Estimated by a model fitted to DFT

## strontium(111) bonded to beryllium aluminate (101) (olivine type)
surrogate r²SCAN+rVV10 results
remark: this method failed a lab check: a work of adhesion's change between two substrates
work of separation: 1.36 J/m2